Approximate values: calculated results with some random noise added.

The predicted trap level E_t − E_v (+/0) for a Si–vacancy defect pair (Si_Al–V_O) in theta-alumina, using approximate r2SCAN, is about 5.1 eV.
Modelling amorphous Al0.5Hf0.5O1.27N0.32 on GaN (remark: a learned potential made the glass) with approximate r2SCAN with hybrid band edges, one finds that the valence band offset E_v(GaN) − E_v(Al0.5Hf0.5O1.27N0.32) is about 0.3 eV.
In approximate r2SCAN+rVV10, the work of separation associated with Fm-3m GeTe(110) on P3221 SiO2(01-11) is about 0.1 J/m^2.
At the approximate HSE06 level, the metastable trap depth E_c − E_t (6+/5+) for a C–Mo defect pair (C_O–Mo_In) in bixbyite indium oxide (Ia-3) (remark: C_O–Mo_In(+6) has rearranged away from the named sites; C_O–Mo_In(+6) may not be converged; the host may rearrange around C_O–Mo_In(+6); a level of C_O–Mo_In may be missing) is 1.0 eV.
With approximate r2SCAN, the impurity transfer energy from bulk In0.5Ga0.5P to bulk In0.5Al0.5P for the Se-on-P substitutional defect at the interface of In0.5Al0.5P on (001)-oriented In0.5Ga0.5P (1.55×10¹⁴ atoms/cm²) is about 0.12 eV.
[approximate HSE06] The metastable trap depth E_c − E_t (+/0) for a F–P defect pair (F_N–P_N) in wurtzite gallium nitride (P63mc) is 1.48 eV.
The predicted Schottky barrier height for electrons for YPd3 on a N-terminated diamond(110) substrate (remark: this method failed its lab check), using approximate r2SCAN with HSE06 band edges, is 2.4 eV.
